Machine-learned estimates follow: all values approximate what the named method would give, and none is a calculation or measurement. Some random noise has been added.

Using surrogate HSE06, we find that the binding energy (energy released when two neutral defects form a neutral pair) for Ti on the Ge sublattice with an interstitial Al atom as its nearest neighbour in Ge (Fd-3m) is about 1.2 eV.
The surrogate r2SCAN result for the energy of segregation (dopant at the optimal interface site minus dopant in the semiconductor) of the S interstitial at the Sc2Sb (relaxed from COD 8100587)/SiGe(001) interface (remark: an idealized interface) is -4.7 eV.
Surrogate r2SCAN+rVV10 relaxed work of separation (cost per unit area of detaching the film, with the impurity on the more favourable face) for the Rh(001)/delafossite-type PdCoO2(01-12) interface with a sheet density of 2.3e14 O atoms per cm² (remark: this method has passed no lab check, and failed one on pairs that react): 2.56 J/m2.
The table lists the surrogate HSE06 association energy (energy released on pairing, with all species neutral) for monolayer WSe2 containing a single Hf adatom and Cu at a site normally held by W as nearest neighbours as about 4.9 eV.
For the binding energy (neutral pair relative to its separate neutral parts, positive if bound) for the 1NN complex of one H atom in an interstitial position with Ag on the Al sublattice in AlAs, the surrogate HSE06 value is about 2.6 eV.
Next is Se on a host lattice site at the interface of Si(001) with an overlayer of Na (remark: an idealized interface), where surrogate r2SCAN puts the segregation energy (negative when the best interface site is more stable than a site inside the semiconductor) at about -3.7 eV.
Based on surrogate r2SCAN, the interfacial segregation energy for an extra Au atom between lattice sites at the SiGe(110) face beneath a layer of ScGa (relaxed from COD 2310243) (remark: an idealized interface) is estimated at -2.06 eV.
For an interface between CaSi and Si(110) containing the Zr_i defect (remark: an idealized interface), the interface segregation energy (referenced to the dopant inside the semiconductor, negative if the best interface site attracts it) expected from surrogate r2SCAN is -0.8 eV.
The short answer is that the surrogate HSE06 pair binding energy for the nearest-neighbour pair of an interstitial Cu atom and Sb on a host lattice site in Ge (remark: all defects neutral) is -0.1 eV.
The total neutral-cluster binding energy obtained with surrogate HSE06 for a vacancy with one C and two S on neighbouring lattice sites in Ge (Fd-3m) is about 4.9 eV.
If surrogate r2SCAN is used for a substitutional N atom located at the Si(001)/Er boundary (remark: an idealized interface), the resulting interfacial segregation energy (energy at the preferred interface site, taking the semiconductor interior as zero) is about -3.1 eV.
The predicted binding energy (neutral pair relative to its separate neutral parts, positive if bound) for a vacancy left by a missing Ge atom in the first coordination shell of substitutional Sb on the Ge site in SiGe, ordered as zinc blende (the real alloy is random), using surrogate HSE06, is 1.5 eV.
The table lists the surrogate HSE06 pair binding strength (energy by which the neutral pair lies below its separate neutral constituents) for a single Al atom replacing Ge with Ba substituting for Ge as its nearest neighbour in germanium as about 1.09 eV.
Next is TaAl3 on Si(001) with B on a host lattice site at the interface (remark: an idealized interface), where surrogate r2SCAN puts the segregation energy (energy change on moving the dopant from inside the semiconductor to its most stable interface site) at -0.6 eV.
Note on a complex of an extra Cr atom between lattice sites and interstitial Ti at nearest-neighbour separation in Al2O3 (R-3c) (remark: all defects neutral): binding energy with surrogate HSE06 is 0.53 eV.
The surrogate HSE06 prediction for the defect-pair binding energy (all species neutral, positive for attraction) of substitutional Ru on the Ga site immediately neighbouring Au substituting for Ga in wurtzite GaN is 1.4 eV.
Surrogate r2SCAN+rVV10 | a layer of Pd(111) on a substrate of PtCoO2(11-20) (delafossite structure) with 1.2e15 F atoms per square centimetre sandwiched between them (remark: this method has passed no lab check, and failed one on pairs that react) | work of separation (relaxed, with the impurity staying on whichever surface gives the lower energy) | 2.7 J/m²
